Properties predicted by machine learning:

With ML-r2SCAN+rVV10, we obtain for amorphous Ag61W21Sn18 oxide (remark: a learned potential made the glass) a formation energy of -1.4 eV/atom. Calculations on non-crystalline Hf₂₀Ni₅₇Ti₂₃ with ML-r²SCAN (remark: a learned potential made the glass) yield a formation energy of -0.3 eV/atom. With ML-r2SCAN+rVV10, we obtain for Sn₀.₇La₀.₁₃Nb₀.₁Zr₀.₀₇O₁.₉₈₅ glass (remark: a learned potential made the glass) a formation energy of -2.3 eV/atom. With ML-r2SCAN+rVV10, we obtain for Ge₁₃Se₇Si₉Te₇₁ glass (remark: a learned potential made the glass) a formation energy of 0.0 eV/atom. Calculations on Sb₂₃Se₅Te₇₂ glass with ML-r2SCAN+rVV10 (remark: a learned potential made the glass) yield a formation energy of 0.0 eV/atom. Calculations on Zn₀.₆₈W₀.₂₂Si₀.₁O₁.₅₄ glass with ML-r2SCAN+rVV10 (remark: a learned potential made the glass) yield a formation energy of -2.0 eV/atom. With ML-r2SCAN+rVV10, we obtain for W₀.₈₉Hf₀.₁₁O₂.₈₉ glass (remark: a learned potential made the glass) a formation energy of -2.4 eV/atom. With ML-r2SCAN+rVV10, we obtain for HfLaSiBiOxNy glass (Hf:La:Si:Bi = 38:26:25:11, O:N = 95:5) (remark: a learned potential made the glass) a formation energy of -3.2 eV/atom. Calculations on Sn₀.₄₁In₀.₃₄W₀.₂₅O₂.₀₈ glass with ML-r2SCAN+rVV10 (remark: a learned potential made the glass) yield a formation energy of -1.9 eV/atom. Calculations on Ge₄₆Se₃₂Te₂₂ glass with ML-r2SCAN+rVV10 (remark: a learned potential made the glass) yield a formation energy of -0.1 eV/atom. With ML-r2SCAN+rVV10, we obtain for Si–C–H glass (27 at.% Si, 36 at.% C and 37 at.% H, 2.592 g/cc) (remark: a learned potential made the glass) a formation energy of 0.0 eV/atom. Calculations on non-crystalline B₇Co₁₈Fe₆₇P₈ with ML-r²SCAN (remark: a learned potential made the glass) yield a formation energy of 0.0 eV/atom. Calculations on Si₀.₆₅Al₀.₂₂B₀.₁₃O₁.₈₂₅ glass with ML-r2SCAN+rVV10 (remark: a learned potential made the glass) yield a formation energy of -2.9 eV/atom. Calculations on non-crystalline Fe₇₇P₁₆Si₇ with ML-r²SCAN (remark: a learned potential made the glass) yield a formation energy of -0.1 eV/atom. With ML-r2SCAN+rVV10, we obtain for Zr₀.₅₈W₀.₄₂O₂.₄₂ glass (remark: a learned potential made the glass) a formation energy of -3.0 eV/atom. With ML-r2SCAN+rVV10, we obtain for Se₈₄Sn₆Te₁₀ glass (remark: a learned potential made the glass) a formation energy of 0.0 eV/atom. With ML-r2SCAN+rVV10, we obtain for Al₀.₈₇Hf₀.₀₈Ba₀.₀₅O₁.₅₁₅ glass (remark: a learned potential made the glass) a formation energy of -3.3 eV/atom. With ML-r2SCAN+rVV10, we obtain for SiBaOxNy glass (Si:Ba = 85:15, O:N = 66:34) (remark: a learned potential made the glass) a formation energy of -2.3 eV/atom. With ML-r2SCAN+rVV10, we obtain for amorphous Hf84Ni16 oxide (remark: a learned potential made the glass) a formation energy of -3.5 eV/atom. With ML-r²SCAN, we obtain for non-crystalline Si₁₆Ti₅W₆₅Zr₁₄ (remark: a learned potential made the glass) a formation energy of 0.1 eV/atom. Calculations on amorphous Y61Se16Te23 with ML-r2SCAN+rVV10 (remark: a learned potential made the glass) yield a formation energy of -1.1 eV/atom. Calculations on amorphous Sb20Ge20Te47Se13 with ML-r2SCAN+rVV10 (remark: a learned potential made the glass) yield a formation energy of 0.0 eV/atom. Calculations on Ta₀.₆₂W₀.₂₉Hf₀.₀₉O₂.₆ glass with ML-r2SCAN+rVV10 (remark: a learned potential made the glass) yield a formation energy of -2.8 eV/atom. Calculations on amorphous Ge44Al41S15 with ML-r2SCAN+rVV10 (remark: a learned potential made the glass) yield a formation energy of -0.3 eV/atom.